These notes report only estimates from a machine-learned model of what the named methods would give, not calculations or measurements. Some random noise has been added.

In the case of the interface between W(110) and LaAlO₃(10-14) containing 7.4 atoms of hydrogen per square nanometre (remark: not checked against measurements), the separation energy per unit area (after relaxation, impurity kept on the side that minimizes the energy) from surrogate r²SCAN is 0.8 J/m².
For the interface between Mo(110) and ScB₂(10-11) containing 4.8 atoms of chlorine per square nanometre (remark: this method has passed no lab check, and failed one on pairs that react), the work of separation (relaxed separated slabs minus the joined interface, per unit area, with the impurity on its preferred side) expected from surrogate r²SCAN+rVV10 is 0.6 J/m².
The value we adopt for the surrogate r²SCAN interfacial segregation energy of the Pt₃Si (cementite type)/Ge(100) heterointerface hosting interstitial boron (remark: an idealized interface) is -3.54 eV.
Method: surrogate r²SCAN+rVV10; property: relaxed separation work (lower of the values for leaving the impurity on the film or on the substrate); structure: Pt(001) bonded to LiTaO₃(10-10) with 9.2e14 atoms/cm² of chlorine in between (remark: this method failed a lab check: a work of adhesion's change between two substrates); value: 0.6 J/m².
In this work, the work of separation after relaxation for the Pd(001)/RuO₂(101) interface after the addition of carbon at 0.90 monolayer coverage (remark: this method has passed no lab check, and failed one on pairs that react) at the surrogate r²SCAN+rVV10 level is 2.08 J/m².
Using surrogate HSE, we find that the binding energy (positive if they attract) (between neutral defects) for a platinum-on-silicon substitution adjacent to an interstitial chromium atom in zinc-blende Si₀.₅Ge₀.₅ (chemically ordered alloy) is 1.65 eV.
Within surrogate HSE, the binding energy (energy released on pairing) for neutral pair from neutral constituents for a pair made of a substitutional Ti impurity at the Ga site and a substitutional S impurity at the As site (Ti_Ga–S_As) in CuAu-type InGaAs2 (alloy in an ordered configuration) comes to about 0.51 eV.
For Nb on Ge's site next to Re on Ge's site in diamond-cubic Ge (Fd-3m), we find the surrogate HSE binding energy (isolated defects minus complex) for neutral defects to be 2.11 eV.
Here the relaxed separation energy per unit area for a layer of W(110) on a substrate of Si-terminated CoSi(111) with 5.0 atoms/nm² of oxygen sandwiched between them (remark: this method has passed no lab check, and failed one on pairs that react) is given by surrogate r²SCAN+rVV10 as about 2.77 J/m².
In surrogate HSE, the interstitial binding energy (relative to the existing neutral cluster and a distant neutral interstitial, positive if bound) associated with a single cobalt interstitial added to a vacancy decorated with one P on adjacent substitutional sites in Si-I is 4.02 eV.
Here the interface segregation energy for the magnesium-on-Si substitution at the interface of PdGa on Si(100) (remark: an idealized interface) is given by surrogate r²SCAN as -3.05 eV.
The surrogate HSE prediction for the E_bind for neutral defects (positive means attraction) of Re on Zn's site next to interstitial Li in ZnTe (F-43m) is about 0.95 eV.
The binding energy (energy released on pairing) for neutral defects that surrogate HSE assigns to the V<sub>N</sub>–Ag<sub>Ga</sub> center in wurtzite GaN is about 5.14 eV.
